Estimates for ideal, clean interfaces

crystal, theory, remark, result
HoTe(100)/CoAl(100) interface, ML-r²SCAN+rVV10, -, ideal work of separation (W_sep) 2.95 J/m^2
Sn(100)/Nb2C(01−12) (anti-CdI2 structure) interface, ML-r²SCAN+rVV10, "this method has passed no lab check, and failed one on pairs that react", separation work 2.46 J/m^2